Machine-learning estimates, not calculations

* C (space group Fd-3m), migration of the Nb interstitial, diamond-cubic, singly positive: ML-predicted DFT-HSE06 migration barrier 3.08 eV
* YF<sub>3</sub> (space group Pnma), migration of the Cu interstitial, orthorhombic, singly positive: surrogate DFT-HSE06 migration barrier 1.05 eV
* LaAlO<sub>3</sub> (space group R-3c), migration of the vanadium interstitial, rhombohedral, net charge +5: ML-predicted DFT-r2SCAN migration barrier 2.56 eV
* BeO (space group P63mc), Sb migration by the interstitial mechanism, wurtzite, charge +3: ML-DFT-HSE06 migration barrier 2.7 eV
* ZnO (space group P6<sub>3</sub>mc), migration of the Si interstitial, wurtzite, doubly positive: estimated DFT-r2SCAN migration barrier 1.03 eV
* NiSi (space group Pnma), diffusion of Ni-site Lu via Ni vacancies, orthorhombic: ML-predicted DFT-r2SCAN migration barrier 2.51 eV
* Si (space group Fd-3m), migration of the Ti interstitial, diamond-cubic, doubly positive: estimated DFT-r2SCAN migration barrier 1.55 eV
* GaSb (space group F-43m), diffusion of Ga-site Ag via Ga vacancies, zinc-blende, singly positive: ML-DFT-r2SCAN migration barrier 1.42 eV
* Y<sub>3</sub>Al<sub>5</sub>O<sub>12</sub> (space group Ia-3d), diffusion of O-site As via O vacancies, garnet, singly positive: estimated DFT-r2SCAN migration barrier 2.08 eV
* CdTe (space group F-43m), migration of the Mn interstitial, zinc-blende, singly positive: ML-predicted DFT-r2SCAN migration barrier 0.45 eV
* ZrN (space group Fm-3m), diffusion of N-site P via N vacancies, rock-salt: ML-DFT-r2SCAN migration barrier 3.88 eV
* ZrO<sub>2</sub> (space group P2<sub>1</sub>/c), diffusion of O-site N via O vacancies, monoclinic, triply positive: ML-DFT-r2SCAN migration barrier 1.83 eV
* CaF<sub>2</sub> (space group Fm-3m), migration of the Au interstitial, fluorite-type, singly negative: ML-estimated DFT-r2SCAN migration barrier 1.03 eV
* Y<sub>2</sub>O<sub>3</sub> (space group Ia-3), migration of the Mn interstitial, bixbyite, singly positive: estimated DFT-r2SCAN migration barrier 0.91 eV
* Ge (space group Fd-3m), migration of the Ru interstitial, diamond-cubic, net charge 0: ML-DFT-HSE06 migration barrier 0.76 eV
* ZnS (space group F-43m), Sr migration by the vacancy mechanism, zinc-blende, on Zn's site, paired with a vacancy of Zn, charge -2: ML-predicted DFT-HSE06 migration barrier 1.77 eV